Estimated by a model fitted to DFT

Task: estimate the ML-estimated HSE06 result for one Al atom in place of a host Si atom next to Se occupying one C site in 4H-SiC (space group P63mc).
Answer: Fermi-level-dependent binding energy at the valence band's top 1.21 eV

Task: estimate the surrogate HSE06 result for a nearest-neighbor pair of a Na_i interstitial and substitutional Mg on the Hf sublattice in HfO2 (space group Pca21).
Answer: fixed-charge binding energy for Mg_Hf(-2) + Na_i(-1) → Mg_Hf–Na_i(-3) 0.27 eV

Task: estimate the ML-estimated HSE06 result for the Li_Zr substitutional defect as a nearest neighbour of interstitial Li in monoclinic ZrO2.
Answer: binding energy of the 0 complex 1.15 eV

Q: What does estimated HSE06 give for a nearest-neighbor pair of an extra, interstitial potassium atom and sulfur on the nitrogen site in wurtzite GaN (space group P63mc)?
A: The binding energy with the Fermi level at mid-gap is -0.45 eV.

Q: What does estimated HSE06 give for the nearest-neighbour pair of a vacancy on the W sublattice and the Fe_i defect in 2H-WSe2 (space group P63/mmc)?
A: The binding energy associated with v_W(0) + Fe_i(+1) → v_W–Fe_i(+1) is 1.6 eV.

Task: estimate the surrogate HSE06 result for the As_Ge-Be_Ge pair in argutite (GeO2).
Answer: binding energy of the pair in charge state -1 1.02 eV

Q: What does estimated HSE06 give for a complex of Bi replacing a Si atom and interstitial Na in diamond cubic Si (space group Fd-3m)?
A: The binding energy (attraction positive) for Bi_Si(0) + Na_i(+1) + e⁻ → Bi_Si–Na_i(0) is 0.18 eV.

Q: What does ML-HSE06 give for an extra H atom between lattice sites adjacent to an interstitial C atom in alpha-quartz SiO2?
A: The binding energy (positive if they attract) (C_i(+2) + H_i(+1) → C_i–H_i(+3)) is -1.65 eV.

Q: What does ML-estimated HSE06 give for the first-neighbour pair formed by Ca occupying one Al site and Mn occupying one Al site in wurtzite AlN (space group P63mc)?
A: The defect-pair binding energy for Ca_Al(0) + Mn_Al(+2) → Ca_Al–Mn_Al(+2) is 0.37 eV.

Q: What does surrogate HSE06 give for Sc on Al's site next to a vacancy of Al in theta-Al2O3?
A: The defect-pair binding energy for Sc_Al(0) + v_Al(-1) → Sc_Al–v_Al(-1) is 0.08 eV.

Task: estimate the ML-predicted HSE06 result for As on the O sublattice directly beside F on the O sublattice in wurtzite ZnO (space group P63mc).
Answer: binding energy (positive if they attract) (Fermi level at the valence band's top) -0.64 eV

Q: What does ML-estimated HSE06 give for an oxygen atom occupying a fluorine site paired with tin replacing a calcium atom in fluorite CaF2?
A: The fixed-charge binding energy for O_F(-1) + Sn_Ca(0) → O_F–Sn_Ca(-1) is 0.68 eV.